At the ML model of a dielectric-dependent hybrid+SOC level, the β-Al0.75In0.5Ga0.75O3/β-AlGaO3 heterojunction grown on β-Al0.5In0.5GaO3(−201) (remark: this method failed a lab check) shows a conduction band offset ΔE_c (positive if lower in β-Al0.75In0.5Ga0.75O3) of 0.42 eV.

At the ML model of a dielectric-dependent hybrid+SOC level, the AgNbO3/Ba0.5Sr0.5Hf0.25Ti0.75O3 heterojunction grown on SrTiO3(001) (remark: this method failed a lab check) shows a conduction band offset ΔE_c (positive if lower in AgNbO3) of 0.59 eV.

According to an ML model of a dielectric-dependent hybrid+SOC, the β-Al1.25In0.25Ga0.5O3/β-Ga1.75Al0.25O3 heterojunction grown on β-In0.5Ga1.5O3(001) (remark: this method failed a lab check) has a conduction band offset ΔE_c (positive if lower in β-Al1.25In0.25Ga0.5O3) of -0.50 eV.

At the ML model of a dielectric-dependent hybrid+SOC level, the Ag0.5K0.5TaO3/Pb0.5Ba0.5TiO3 heterojunction grown on NdGaO3(001) (remark: this method failed a lab check) shows a conduction band offset ΔE_c (positive if lower in K0.5Ag0.5TaO3) of -0.26 eV.

At the ML model of a dielectric-dependent hybrid+SOC level, the Pb0.5Ba0.5ZrO3/SrZrO3 heterojunction grown on KTaO3(001) (remark: this method failed a lab check) shows a conduction band offset ΔE_c (positive if lower in Ba0.5Pb0.5ZrO3) of 0.85 eV.

At the ML model of a dielectric-dependent hybrid+SOC level, the Pb0.5Sr0.5GeO3/NaSbO3 heterojunction grown on BaSnO3(001) (remark: this method failed a lab check) shows a conduction band offset ΔE_c (positive if lower in Sr0.5Pb0.5GeO3) of -0.02 eV.

According to an ML model of a dielectric-dependent hybrid+SOC, β-Al0.75In0.25GaO3/β-Al0.5Ga1.5O3 on β-Ga2O3(001) (remark: this method failed a lab check) has a conduction band offset ΔE_c (positive if lower in β-Al0.75In0.25GaO3) of -0.05 eV.

According to an ML model of a dielectric-dependent hybrid+SOC, the PbTi0.75Hf0.25O3/PbTiO3 heterojunction grown on LaGa0.25Sc0.75O3(001) (remark: this method failed a lab check) has a conduction band offset ΔE_c (positive if lower in PbHf0.25Ti0.75O3) of 0.04 eV.

According to an ML model of a dielectric-dependent hybrid+SOC, the SrTi0.5Hf0.5O3/KTaO3 heterojunction grown on SrSnO3(001) (remark: this method failed a lab check) has a conduction band offset ΔE_c (positive if lower in SrHf0.5Ti0.5O3) of -0.85 eV.

At the ML model of a dielectric-dependent hybrid+SOC level, the K0.5Na0.5Nb0.5Sb0.5O3/SrGeS3 heterojunction grown on CaHfO3(001) (remark: this method failed a lab check) shows a conduction band offset ΔE_c (positive if lower in K0.5Na0.5Nb0.5Sb0.5O3) of -0.77 eV.

According to an ML model of a dielectric-dependent hybrid+SOC, the Pb0.5Ca0.5HfO3/PbHfO3 heterojunction grown on Ba0.5Pb0.5ZrO3(001) (remark: this method failed a lab check) has a conduction band offset ΔE_c (positive if lower in Ca0.5Pb0.5HfO3) of -1.18 eV.

At the ML model of a dielectric-dependent hybrid+SOC level, the LaIn0.75Al0.25O3/PbSn0.25Zr0.75O3 heterojunction grown on KTa0.5Nb0.5O3(001) (remark: this method failed a lab check) shows a conduction band offset ΔE_c (positive if lower in LaAl0.25In0.75O3) of -1.72 eV.

According to an ML model of a dielectric-dependent hybrid+SOC, the LaScO3/KTaO3 heterojunction grown on BaZr0.25Ti0.75O3(001) (remark: this method failed a lab check) has a conduction band offset ΔE_c (positive if lower in LaScO3) of -2.49 eV.

According to an ML model of a dielectric-dependent hybrid+SOC, LaLuO3/KTaO3 on YAl0.25Lu0.75O3(001) (remark: this method failed a lab check) has a conduction band offset ΔE_c (positive if lower in LaLuO3) of -3.23 eV.

According to an ML model of a dielectric-dependent hybrid+SOC, β-Ga2O3/β-Al1.5Ga0.5O3 on β-Al0.25In0.25Ga1.5O3(−201) (remark: this method failed a lab check) has a conduction band offset ΔE_c (positive if lower in β-Ga2O3) of 1.17 eV.

According to an ML model of a dielectric-dependent hybrid+SOC, the β-Ga1.25Al0.75O3/β-Ga0.5Al1.5O3 heterojunction grown on β-Al0.25In0.25Ga1.5O3(−201) (remark: this method failed a lab check) has a conduction band offset ΔE_c (positive if lower in β-Al0.75Ga1.25O3) of 0.61 eV.